Estimates only: a machine-learned model predicted what each named method would give, and no value below is a calculation or measurement. Some random noise has been added.

Result for Sc(0001)/spinel-structured MgAl<sub>2</sub>O<sub>4</sub>(001) with Ti at a dose of 9.2e14 cm^-2 between film and substrate (remark: not checked against measurements), ML-predicted r²SCAN level, relaxed adhesion energy (work per area to split the interface, minimized over which surface keeps the impurity): about 1.3 J/m^2.
If ML-predicted HSE06 is used for In substituting for La paired with an interstitial Ti atom (In_La–Tiᵢ) in rhombohedral LaAlO₃ (R-3c, rhombohedral), the resulting binding energy (isolated defects minus complex) for neutral pair from neutral constituents is 3.9 eV.
The entry for a layer of Sn(100) on a substrate of ζ-Fe2N-structured W<sub>2</sub>C(111) with 7.1e14 atoms/cm² of H sandwiched between them (remark: this method has passed no lab check, and failed one on pairs that react) records the ML-predicted r²SCAN+rVV10 work of separation (relaxed, with the impurity staying on whichever surface gives the lower energy) as 1.4 J/m^2.
The table lists the ML-predicted r²SCAN+rVV10 relaxed interfacial work of separation for TiN(001) deposited over C impurities at 3.6e14 cm⁻² on TaN(10-11) (ε-TaN type) (remark: this method has passed no lab check, and failed one on pairs that react) as 2.5 J/m^2.
This section concerns Sb on Be's site next to interstitial vanadium in wurtzite BeO (P63mc), whose binding energy Eb (energy released on pairing) for neutral pair from neutral constituents in ML-predicted HSE06 is -0.15 eV.
This section concerns an interstitial H atom complexed with an interstitial F atom in disilicon dinitride oxide (Cmc2$_{1}$), whose binding energy E$_{b}$ for neutral defects (energy released on pairing) in ML-predicted HSE06 is 4.7 eV.
In ML-predicted HSE06, the pair binding energy (neutral pair from neutral constituents, > 0 is attractive) associated with a pair made of a Co interstitial and a substitutional Mg dopant in diamond (carbon) is 7.9 eV.
Density functional theory with ML-predicted r²SCAN puts the minimum segregation energy (interface minus semiconductor interior, at the most favourable site) for substitutional Bi on the Ge site at the plane of contact between Nb<sub>3</sub>Au<sub>2</sub> (relaxed from COD 1510447) and Ge(100) (remark: an idealized interface) at -1.20 eV.
The ML-predicted r²SCAN+rVV10 prediction for the film-substrate work of separation (including relaxation, with the impurity remaining on the surface where it is more stable) of La-terminated X1 oxyorthosilicate-structured La<sub>2</sub>SiO<sub>5</sub>(010) coated with In(101), with 1.4e15 B atoms per square centimetre at the boundary (remark: this method failed a lab check: a work of adhesion's change between two substrates) is 0.69 J/m^2.
For Sᵢ–Sb_As in B3 AlAs, the ML-predicted HSE06 binding energy (neutral pair from neutral constituents, isolated defects minus complex) is about 0.31 eV.
The ML-predicted r²SCAN result for the bulk-to-interface segregation energy of the W interstitial at the buried interface of W-covered Si(100) (remark: an idealized interface) is -2.2 eV.
In this work, the relaxed work of separation (impurity left on the energetically preferred surface) for a layer of Mo(110) on a substrate of Mo-terminated cubic perovskite-structured SrMoO<sub>3</sub>(001) with C at a dose of 1.4e15 cm^-2 sandwiched between them (remark: not checked against measurements) at the ML-predicted r²SCAN level is 1.34 J/m^2.
ML-predicted r²SCAN predicts the impurity-modified work of separation for TiAl(101) in contact with HfO<sub>2</sub>(210) (polar orthorhombic hafnia type) across an interface containing 1.2e15 atoms/cm² of N (remark: not checked against measurements) to be 1.1 J/m^2.
The ML-predicted HSE06 value of the Eb for neutral defects (positive = bound) for substitutional Au on the Ga site paired with substitutional Si on the Zn site in indium gallium zinc oxide (P2/m, monoclinic, ordered alloy) is 2.8 eV.
We consider interstitial W at the boundary between Si(111) and a film of VGe<sub>2</sub> (remark: an idealized interface), for which the ML-predicted r²SCAN bulk-to-interface segregation energy is -1.92 eV.
For Al at an interstitial site at the plane of contact between W and Si(100) (remark: an idealized interface), we find the ML-predicted r²SCAN segregation energy (minimum dopant energy over interface sites minus its energy within the semiconductor) to be about -2.12 eV.
